Estimates, from a fitted model

For each compound: ML-estimated ΔH_f [eV/atom]; ML-estimated Debye temperature [K]; ML-estimated compression modulus [GPa]
neodymium iron sulfide (Nd3Fe5S12): -1.26 298 59
TaCr3I5Cl9: -1.10 157 15.5
BaPr2ZnTe5: -1.53 183 38.8
intermetallic LaAl0.1Ni4.9: -0.27 365 135
intermetallic SnLaNi2: -0.52 235 85
SnH8O6: -1.22 420 35.5
intermetallic LaBi2: -0.81 157 53
Sr2Ca2P2H12O15: -2.03 435 54
K3GdGe3H2O10: -2.17 323 52
SiCu: -0.04 431 119
Sr8Sb4H2O: -1.32 232 38.5
SbMo6Se8: -0.57 214 63
Pd3Sb2: -0.52 198 120
intermetallic Pb3Ru2: 0.14 178 103
ZrBr3Cl0.1: -1.63 148 16.0
intermetallic LiAl3 (space group I4_1/a, No. 88): -0.12 491 62
hafnium nitride (Hf3N2): -1.63 391 223
Pb2CrS5 (space group C2/m): -0.52 182 30.7
LuPd2: -0.87 244 142
P5IO7: -1.51 242 14.9
intermetallic Ti5Pb3: -0.27 224 94
GaY3Rh3P3O18: -2.55 470 134
NaSeO3: -1.32 313 32.4
rubidium sodium lanthanum chloride (Rb2NaLaCl6): -2.44 190 18.5
Gd3Ga4: -0.69 273 68
YbCu3I7O19: -0.79 238 36.8
lanthanum monochloride: -1.88 226 55
indium tantalum selenide (InTaSe2): -0.74 167 48.0
Li2MgSi2F12: -3.50 448 37.6
lithium silver germanide (Li16.22Ag0.2Ge4): -0.34 411 29.0
Ta3SnSe6: -0.85 218 67
intermetallic CeEr2: -0.06 152 35.0